Learned estimates of DFT results (not first-principles results)

Calculations on the (011) facet of Ba₄BeS [Cmcm, orthorhombic] with ML-r2SCAN yield a specific surface energy of 0.31 J/m2.
With ML-r2SCAN, we obtain for the (101) facet of Mg₃Hg₂S₅ [I-4m2, tetragonal] a specific surface energy of 0.51 J/m2.
With ML-r2SCAN, we obtain for the (11-23) facet of BiAsSe₂S [R3m, rhombohedral] a specific surface energy of 0.23 J/m2.
Calculations on the (100) facet of KAgHgGeS₄ [I-4, tetragonal] with ML-r2SCAN yield a specific surface energy of 0.27 J/m2.
With ML-r2SCAN, we obtain for the (130) facet of Ba₅SeS₄ [I-4, tetragonal] a specific surface energy of 0.42 J/m2.
Calculations on the (110) facet of Y₈AuIn₇O₂₄ [P-1, triclinic] with ML-r2SCAN yield a specific surface energy of 1.19 J/m2.
With ML-r²SCAN+rVV10, we obtain for the (010) facet of Ta₂NiAs₅PdSe₅ [Cmcm, orthorhombic] a specific surface energy of 0.22 J/m2.
Calculations on the (100) facet of La₃Rh₂Ga₂ [Pbcm, orthorhombic] with ML-r2SCAN yield a specific surface energy of 1.02 J/m2.